Estimated by a model fitted to DFT

Within estimated r²SCAN+rVV10, a Cmcm ZrSi$_{2}$(021)/P6$_{3}$/mmc Ho(10-10) junction is found to have a work of separation of 3.16 J m⁻².
a Pnma Pd$_{3}$B(001)/Cmcm ScGe(001) junction was studied in estimated r²SCAN+rVV10, where its work of separation equals 2.69 J m⁻².
a R-3m RbSmSe$_{2}$(0001)/C222$_{1}$ Y$_{3}$TaO$_{7}$(110) junction was studied in estimated r²SCAN+rVV10, where its work of separation equals 0.38 J m⁻².
an I4/m Nb$_{5}$Se$_{4}$(100)/F-43m GaP(110) junction was studied in estimated r²SCAN+rVV10 (remark: this method failed a lab check: work of separation), where its work of separation equals 0.41 J m⁻².
Within estimated r²SCAN+rVV10, Fm-3m NiSi2(110) on Pm-3m SrMg(110) is found to have a work of separation of 1.91 J m⁻².
a Pnma Cr$_{3}$C$_{2}$(001)/I4/mmm VNi$_{3}$(101) junction was studied in estimated r²SCAN+rVV10, where its work of separation equals 5.13 J m⁻².
Within estimated r²SCAN+rVV10, a Fm-3m InTe(100)/Fd-3m Fe$_{3}$O$_{4}$(100) junction is found to have a work of separation of 0.96 J m⁻².
a Cmc2$_{1}$ ZrGeTe$_{4}$(010)/P-3m1 MgI$_{2}$(0001) junction was studied in estimated r²SCAN+rVV10, where its work of separation equals 0.15 J m⁻².
an I4/mmm La$_{2}$BiO$_{2}$(101)/Pm-3m PrHg(110) junction was studied in estimated r²SCAN+rVV10, where its work of separation equals 1.51 J m⁻².
a Pnma BiCuS$_{2}$(001)/P4/nmm SmSF(001) junction was studied in estimated r²SCAN+rVV10, where its work of separation equals 0.44 J m⁻².
I4/mmm Ba2HfS4(001) on P4/nmm BaHI(001) was studied in estimated r²SCAN+rVV10, where its work of separation equals 0.39 J m⁻².
a P6$_{3}$/mmc Ho(10-10)/I4/mmm Sr$_{2}$ZnN$_{2}$(001) junction was studied in estimated r²SCAN+rVV10 (remark: this method failed a lab check: work of separation), where its work of separation equals 1.69 J m⁻².